Within ML-r2SCAN, tetragonal Y$_8$Ag$_6$GeTe$_{13}$ [P4mm] is found to have a predicted band gap E$_g$ of 0.11 eV.